Estimated by a model fitted to DFT

I4/mmm VNi$_{3}$(001)/I$\bar{4}$2d MgGeP$_{2}$(001); ML-estimated r2SCAN+rVV10 (remark: this method failed a lab check: work of separation); W$_{sep}$ 3.5 J/m2
P$\bar{6}$m2 ZrTe(10$\bar{1}$1)/P6$_{3}$mc CdSe(11$\bar{2}$0); ML-estimated r2SCAN+rVV10 (remark: this method failed a lab check: work of separation); W$_{sep}$ 1.4 J/m2
I4/mmm Y$_{2}$BiO$_{2}$(101)/P$\bar{3}$m1 BaMg$_{2}$Bi$_{2}$(10$\bar{1}$1); ML-estimated r2SCAN+rVV10 (remark: this method failed a lab check: work of separation); W$_{sep}$ 0.8 J/m2
P6$_{3}$/mmc Zr(10$\bar{1}$0)/P$\bar{3}$m1 Rb$_{2}$PtC$_{2}$(10$\bar{1}$0); ML-estimated r2SCAN+rVV10 (remark: this method failed a lab check: work of separation); W$_{sep}$ 0.9 J/m2
Cmcm ScGe(010)/P6$_{3}$/mmc SrAgP(10$\bar{1}$0); ML-estimated r2SCAN+rVV10 (remark: this method failed a lab check: work of separation); W$_{sep}$ 1 J/m2
I4/mmm Sr$_{2}$TiO$_{4}$(001)/Pca2$_{1}$ PtGeSe(100); ML-estimated r2SCAN+rVV10; W$_{sep}$ 0.8 J/m2
Sb(0001) on an orthorhombic perovskite-type SrHfO$_{3}$(001) substrate; ML-estimated r2SCAN+rVV10 (remark: this method failed a lab check: a work of adhesion's change between two substrates); W$_{sep}$ 0.5 J/m2
Pm-3m ScPd3(100) on Fm-3m MgO(100); ML-estimated r2SCAN+rVV10 (remark: this method failed a lab check: work of separation); W$_{sep}$ 0.9 J/m2